Values estimated by a neural network for possibly hypothetical materials:

amorphous Si67Al21Cu12 oxynitride with 45% N; ML-DFT (r2SCAN) (remark: a learned potential made the glass); static dielectric constant: 7.6